BAsO4 (I-4)
functional: ML-r²SCAN
static relative permittivity: 5.49

CsSrAg₂S₄ (#107), (112) facet
functional: ML-r²SCAN
surface energy γ: 0.32 J/m²